Crystal & Space group & Functional & Surface energy [J/m²] \\
\hline
Ga$_{4}$ReHg$_{8}$Pt$_{3}$(010) slab & Cmme & ML-r²SCAN+rVV10 & 0.55 \\